Estimated by a model fitted to DFT

alpha-quartz SiO2, calcium–zirconium complex (Ca(Si)–Zr(Si)) by ML-HSE06 (remark: shallow levels aren't counted) => trap level Et − Ev (+2/+1) 0.16 eV
diamond (C), beryllium–oxygen complex (Be(i)–O(i)) by estimated HSE06 (remark: shallow levels aren't counted) => trap level Et − Ev (+1/-1) 2.92 eV